{"compound": "SrAu₂SnS₄", "space_group": "I222, No. 23", "system": "(100) slab", "method": "ML-r²SCAN+rVV10", "surface energy [J/m²]": 0.33}
{"compound": "Pd₄Pt₄As", "space_group": "I4/mmm, No. 139", "system": "(411) slab", "method": "ML-r²SCAN", "surface energy [J/m²]": 1.52}